Surrogate-model predictions for real and hypothetical materials (not first-principles results).

Within ML-r2SCAN, a (103) slab of B₂Ru₂Tb (space group I4/mmm) is found to have a surface energy of 2.00 J/m2.
Within ML-r2SCAN+rVV10 with HSE06 band edges, tetragonal ZnSiAs₂(110)/tetragonal CdZnTe₂(100) [zincblende (110)] is found to have a valence offset (film less substrate) of 0.24 eV.